Estimates for ideal, clean interfaces

crystal	functional	work of separation [J/m²]
orthorhombic Rb2PtS2 (001)/cubic ZrO2 (111)	surrogate r2SCAN+rVV10	0.45
cubic BaSe (100)/cubic Rb2TeCl6 (100)	surrogate r2SCAN+rVV10	0.2